the Al2O3–MgTl interface was studied in ML-r2SCAN (remark: a learned potential made the glass; this method failed a lab check), where its effective work function (EWF) equals 3.44 eV.

Within ML-r2SCAN, crystalline TaWN2 on amorphous Al2O3 (remark: a learned potential made the glass; this method failed a lab check) is found to have an effective work function (EWF) of 4.83 eV.

the HfO2–CdHf interface, with 2 interfacial O atoms per nm² was studied in ML-r2SCAN (remark: a learned potential made the glass; this method failed a lab check), where its effective work function (EWF) equals 3.60 eV.

Within ML-r2SCAN, the Al2O3–crystalline Zr3WN4 interface, with 2 interfacial O atoms per nm² (remark: a learned potential made the glass; this method failed a lab check) is found to have an effective work function (EWF) of 3.82 eV.